Machine-learning estimates, not calculations

Formula & Space group & Case & Theory & Result \\
\hline
4H-SiC & - & interstitial C next to interstitial Mn & ML-HSE06 & pair binding energy (C_i(0) + Mn_i(+1) → C_i–Mn_i(+1)) 2.79 eV \\
α-quartz SiO2 & P3221 & vacancy of Si next to interstitial Na & estimated HSE06 & binding energy (positive if they attract) (Fermi level at mid-gap) 3.18 eV \\
w-AlN & - & Ag_Al-Sc_Al complex & ML-estimated HSE06 & fixed-charge binding energy (q = -1) 0.11 eV \\
monoclinic ZrO2 & - & Be on Zr's site next to Cl on O's site & estimated HSE06 & binding energy (positive if they attract) (Fermi level at the conduction band's bottom) 1.79 eV \\
bixbyite In2O3 & - & Y on the In sublattice in the first coordination shell of Fe on the In sublattice & ML-estimated HSE06 & charge-neutral pair binding energy 0.07 eV \\
romarchite (SnO) & - & nearest-neighbor pair of Ti in place of one Sn atom and Sb on the Sn site & ML-predicted HSE06 & binding energy evaluated at the conduction band's bottom 0.01 eV \\
bulk hexagonal BN & - & Ni substituting for B next to a Re atom occupying a B site & ML-estimated HSE06 & binding energy (positive if they attract) (Ni_B(0) + Re_B(+1) → Ni_B–Re_B(+1)) 2.29 eV \\
zinc-blende GaAs & - & Be_Ga substitution paired with a hydrogen interstitial & ML-estimated HSE06 & binding energy associated with Be_Ga(-1) + H_i(+1) → Be_Ga–H_i(0) 0.74 eV \\
silicon & - & nearest-neighbor pair of a Mn_i interstitial and a S atom occupying a Si site & ML-predicted HSE06 & complex binding energy, S_Si(0) + Mn_i(+1) → S_Si–Mn_i(+1) 1.56 eV \\
β-Ga2O3 & - & first-neighbour pair formed by substitutional I on the O site and the Sn-on-Ga substitution & estimated HSE06 & binding energy for all-neutral constituents -0.77 eV \\
Hf0.5Zr0.5O2 in hafnia's polar orthorhombic form, with Hf and Zr in alternate (001) planes & - & In on Zr's site next to interstitial Fe & ML-HSE06 & binding energy (positive if they attract) (Fermi level at the conduction band's bottom) 0.16 eV \\
wurtzite GaN & P63mc & one B atom in place of a host Ga atom with substitutional Ni on the Ga site as its nearest neighbour & surrogate HSE06 & binding energy (positive if they attract) (B_Ga(0) + Ni_Ga(-1) → B_Ga–Ni_Ga(-1)) 0.1 eV \\